{"compound": "tetragonal Y2MgGa", "space_group": "P4/mmm, no. 123", "method": "ML-DFT-r2SCAN", "hydrostatic bulk modulus [GPa]": 54}